Estimates, from a fitted model

compound | ML-estimated elastic constant C11 [GPa]
V₁.₆₈Fe₀.₃₂ = 273
La₁.₈₅Ce₀.₁₅C₂.₅₆₆ = 129
NiI₄ = 33.0
Mg₃Zn₆As₄H₆O₁₈ = 92
Sr₂Fe₃(ClO₂)₂ = 120
caesium magnesium fluoride = 84
Pd₀.₉Ir₀.₁ = 263
Ba₀.₉₅I₀.₀₅ = 14.2
NaEuH₄ = 55
Mn₅Pd₀.₀₆Pt₂.₉₄ = 192
Zn₃₆Ga₅Cl₈ = 95
CoIn = 177
Cr₀.₄₆Rh₀.₅₄ (space group P6₃/mmc, hexagonal) = 326
In₀.₇₅Sc₀.₂₅N = 240
LiBe₀.₃₄Zn₀.₆₆As = 113
PbS2 = 79
AgSn = 89
LuGG = 293
La0.75Pr0.25B5.86 = 445
DyH₉B₃PO₁₃ = 86
Cs₁.₉₂K₀.₀₈NiO₂ = 45.5
Na₂Pb = 28.2
ScSe₂Si₂ = 135
IrGeRh₀.₀₅V₀.₉₅ = 266